Source of all values: a machine-learned model estimating the named method's output, not calculations or measurements. Some random noise has been added.

According to ML-r2SCAN, the dopant segregation energy (positive if the dopant prefers the semiconductor interior to every interface site) for one N atom in place of a host Ge atom at the interface of VNi2 on Ge(001) (remark: an idealized interface) equals -1.7 eV.
Checked the ML-r2SCAN segregation energy (energy change on moving the dopant from inside the semiconductor to its most stable interface site) for substitutional B on the Si site at the junction of Sc (hcp) and Si(001) (remark: an idealized interface) and got about -1.5 eV.
Question: For Ta2Si on Si(001) with a single H interstitial at the interface (remark: an idealized interface), what is the segregation energy per atom (most stable interface position minus a position inside the semiconductor) in ML-r2SCAN? Answer: about -1.3 eV.
Result for Zn at an interstitial site at the MoN/Si(001) interface (remark: an idealized interface), ML-r2SCAN level, best-site segregation energy: -1.82 eV.
In the case of the Hf interstitial at the interface that Si3Ge(001) forms with amorphous Al0.5Ca0.5O0.91N0.23 (remark: an idealized interface; a learned potential made the glass), the interface segregation energy (referenced to the dopant inside the semiconductor, negative if the best interface site attracts it) from ML-r2SCAN is about -2.88 eV.
With the ML-r2SCAN functional, the segregation energy (negative when the best interface site is more stable than a site inside the semiconductor) for one Co atom in an interstitial position at the buried interface of Ta2Si-covered Si(001) (remark: an idealized interface) works out to -2.7 eV.
According to ML-r2SCAN, the segregation energy (minimum dopant energy over interface sites minus its energy within the semiconductor) for one Ga atom in place of a host Si atom at the interface that Si(110) forms with HfRh3 (relaxed from COD 1537856) (remark: an idealized interface) equals -2.3 eV.
The ML-r2SCAN segregation energy (best interface site versus semiconductor bulk, negative values favour pile-up) for N substituting for Ge at the Cd/Ge(001) interface (remark: an idealized interface) is about -1.1 eV.
Within ML-r2SCAN, the dopant segregation energy for the Ni2Ga3/Si(001) heterointerface hosting an interstitial Cr atom (remark: an idealized interface) comes to -1.7 eV.
Q: What is the ML-r2SCAN segregation energy for an interstitial B atom sitting between the YZn (relaxed from COD 1541248) film and the Si(001) surface (remark: an idealized interface)? A: -3.93 eV.
Within ML-r2SCAN, the bulk-to-interface transfer energy (dopant energy at the best interface site minus that in the semiconductor) for the Pd interstitial at the interface between Y2C (relaxed from COD 1531888) and Si(001) (remark: an idealized interface) comes to -2.4 eV.
The segregation energy (negative when the best interface site is more stable than a site inside the semiconductor) obtained with ML-r2SCAN for an extra Mo atom between lattice sites sitting between the Zr5Ge3 film and the Si(001) surface (remark: an idealized interface) is about -2.9 eV.
Question: For a single Ag interstitial at the boundary between Ge(110) and a film of NiSi2 (remark: an idealized interface), what is the segregation energy (dopant energy at the best interface site minus that inside the semiconductor) in ML-r2SCAN? Answer: -1.3 eV.
In the case of a single Te atom replacing Si placed at the LaGe-on-Si(110) interface (remark: an idealized interface), the interface segregation energy (lowest-energy interface site minus semiconductor bulk site) from ML-r2SCAN is about -2.7 eV.
The entry for Be at a site normally held by Ge at the interface of Ge(111) with an overlayer of Gd5Si3 (relaxed from COD 1533596) (remark: an idealized interface) records the ML-r2SCAN interface segregation energy (lowest-energy interface site minus semiconductor bulk site) as -0.6 eV.
As for the Ta interstitial in the interfacial region of HfN/Si(110) (remark: an idealized interface), the interface segregation energy with ML-r2SCAN comes out at -2.05 eV.
The ML-r2SCAN result for the interface segregation energy (referenced to the dopant inside the semiconductor, negative if the best interface site attracts it) of the Cl interstitial at the boundary between Si(001) and a film of WGe2 (MoSi2 type) (remark: an idealized interface) is -3.5 eV.
With exchange and correlation described by ML-r2SCAN, the segregation energy for Li at an interstitial site located at the Si(111)/Zr5Si3 boundary (remark: an idealized interface) is about -0.62 eV.
